Estimates for ideal, clean interfaces

film of Er (10-11) on TaN (10-10) (P-6m2) by estimated r²SCAN+rVV10 → work of separation 3.5 J/m²
film of YbIn (110) on Cu6Sn5 (001) by estimated r²SCAN+rVV10 → work of separation 2.2 J/m²
film of BaAg5 (0001) on Ba2Nb5O9 (001) by estimated r²SCAN+rVV10 → work of separation 1.4 J/m²
Cu(111) on MgO(110) (rock salt structure) by estimated r²SCAN+rVV10 (remark: this method failed a lab check: a work of adhesion's change between two substrates) → work of separation 1.6 J/m²
film of PaAs2 (001) on TmIn3 (100) by estimated r²SCAN+rVV10 → work of separation 1.5 J/m²
P-3m1 Sb2Te(0001) on F-43m ZnS(110) by estimated r²SCAN+rVV10 (remark: this method failed a lab check: work of separation) → work of separation 0.3 J/m²
film of AlB2-type YSi2 (10-10) on Ru (10-11) by estimated r²SCAN+rVV10 → work of separation 4.2 J/m²
film of Ir2Si (100) on Al (100) by estimated r²SCAN+rVV10 → work of separation 4.9 J/m²
film of Cs2ZrCl6 (111) on InSiTe3 (0001) by estimated r²SCAN+rVV10 → work of separation 0.2 J/m²
film of Na3As (10-10) on Cu2O (111) by estimated r²SCAN+rVV10 → work of separation 0.9 J/m²
film of Re (0001) on AlP (110) by estimated r²SCAN+rVV10 (remark: this method failed a lab check: work of separation) → work of separation 2.8 J/m²
film of TbAs (100) on ZrTe (10-10) by estimated r²SCAN+rVV10 → work of separation 0.5 J/m²
film of Ta3Al2C (100) on Ba2ZnSb2 (010) by estimated r²SCAN+rVV10 (remark: this method failed a lab check: work of separation) → work of separation 1.8 J/m²
film of ScSi (010) on MgB2 (10-11) by estimated r²SCAN+rVV10 → work of separation 2 J/m²
Mo-terminated SrMoO3 (001) covered by Al (001) by estimated r²SCAN+rVV10 (remark: this method has passed no lab check, and failed one on pairs that react) → work of separation 2 J/m²
film of Ir2P (111) on Ge (111) by estimated r²SCAN+rVV10 (remark: this method failed a lab check: work of separation) → work of separation 3.1 J/m²
P3221 CaIr2P2(10-10) on Fm-3m Na2Se(110) by estimated r²SCAN+rVV10 → work of separation 0.9 J/m²
film of ThIr5 (0001) on Ti2GaC (0001) by estimated r²SCAN+rVV10 → work of separation 6.4 J/m²
P6/mmm HfB2(10-11) on P3121 BiPO4(10-10) by estimated r²SCAN+rVV10 (remark: this method failed a lab check: work of separation) → work of separation 1.6 J/m²
film of NbB2 (10-11) on Na2Te (111) by estimated r²SCAN+rVV10 (remark: this method failed a lab check: work of separation) → work of separation 0.7 J/m²
Na(110) on Ta-ended Ta2N(0001) (ε-Fe2N structure) by estimated r²SCAN+rVV10 (remark: this method has passed no lab check, and failed one on pairs that react) → work of separation 1.6 J/m²
film of Hf2Ge (112) on TbHg (111) by estimated r²SCAN+rVV10 → work of separation 3.2 J/m²
film of hexagonal CdS (10-10) on Zn3Mo2O9 (001) by estimated r²SCAN+rVV10 → work of separation 0.7 J/m²
film of Ta2B (001) on CuAl (001) by estimated r²SCAN+rVV10 → work of separation 3.9 J/m²
ZnGa2O4 (001) covered by AgMg (110) by estimated r²SCAN+rVV10 (remark: this method failed a lab check: a work of adhesion's change between two substrates) → work of separation 1.3 J/m²
film of LaSeF (0001) on Cu3AsS4 (010) by estimated r²SCAN+rVV10 → work of separation 0.4 J/m²
film of Ag2SiO3 (010) on RbCl (110) by estimated r²SCAN+rVV10 → work of separation 0.6 J/m²
film of LaGa2 (10-11) on Ba3Nb2O8 (01-12) by estimated r²SCAN+rVV10 (remark: this method failed a lab check: work of separation) → work of separation 0.9 J/m²
film of VH2 (111) on HfTe5 (010) by estimated r²SCAN+rVV10 → work of separation 0.5 J/m²
film of ScF3 (110) on CaMg2Sb2 (0001) by estimated r²SCAN+rVV10 → work of separation 0.7 J/m²
film of Ti2N (111) on MoSe2 (0001) by estimated r²SCAN+rVV10 (remark: this method failed a lab check: work of separation) → work of separation 1.5 J/m²
film of Co2AlSi2 (0001) on YPt3 (111) by estimated r²SCAN+rVV10 → work of separation 3.2 J/m²